We used a machine-learned model to estimate what the named method would give for every value below; these are not calculations or measurements. Some random noise has been added.

For the segregation energy per dopant atom of the Sc_i defect at an interface site in the Hf5Sn3 (relaxed from COD 1523285)/Ge(001) stack (remark: an idealized interface), ML-estimated r²SCAN yields -3.0 eV.
Checked the ML-estimated HSE06 Eb (positive if bound) for neutral pair from neutral constituents for Sb_Ge-Bᵢ in α-germanium and got 0.7 eV.
Result for Sn(100) on MoB(110) (α-MoB type) with a sheet density of 8.1e14 sulfur atoms per cm² trapped beneath the film (remark: not checked against measurements), ML-estimated r²SCAN level, relaxed interfacial work of separation: 0.16 J/m^2.
With ML-estimated HSE06, the E<sub>bind</sub> (energy cost of separating the pair) for neutral pair from neutral constituents for a Hf–Au defect pair (Hf<sub>i</sub>–Au<sub>i</sub>) in C-type Y<sub>2</sub>O<sub>3</sub> is 3.2 eV.
Our ML-estimated HSE06 estimate of the E_bind (isolated defects minus complex) for neutral pair from neutral constituents for P on O's site next to Pt on N's site in Si2N2O (Cmc21) is 0.83 eV.
The relaxed work of separation that ML-estimated r²SCAN+rVV10 assigns to an interface holding 4.3 atoms of zirconium per square nanometre between Pd(111) and SrSnO3(001) (orthorhombic perovskite type) (remark: this method failed a lab check: a work of adhesion's change between two substrates) is about 2.6 J/m^2.
If ML-estimated r²SCAN is used for Pd(001) deposited over 0.27 ML of aluminum on ZnO(10-10) (wurtzite type) (remark: not checked against measurements), the resulting relaxed separation work is 2.0 J/m^2.
When the Pt(001)-on-Si3N4(0001) (β-silicon nitride structure) interface carrying 4.7e14 atoms/cm² of oxygen (remark: this method failed its lab check) is treated with ML-estimated r²SCAN+rVV10, the work of separation is 1.90 J/m^2.
